| Compound | Symmetry | Theory | Average interband ε₂ between 800 and 2500 nm |
|---|---|---|---|
| YRhHf3 | Pnma | ML-r²SCAN | 37.9 |